Neural-network predictions:

When monoclinic YSb3Te6 [No. 11] is calculated with ML-r2SCAN meta-GGA, the bulk elastic modulus is 22 GPa. When cubic SrZrO3(100) covered by orthorhombic ZrGe2(010) is calculated with ML-r2SCAN+rVV10 (remark: this method failed a lab check), the interface separation energy is 1.6 J/m2. When triclinic LaYTl2O2S2 [No. 1] is calculated with ML-r2SCAN meta-GGA (remark: without LO-TO splitting), the maximum zone-center phonon frequency (no LO-TO splitting) is 468 cm^-1. When a single Hf ↔ Ag site swap in tetragonal Hf2CuAg3 [No. 99] (charge: 0) is calculated with ML-r2SCAN meta-GGA, the formation energy of a close antisite pair is 1.8 eV.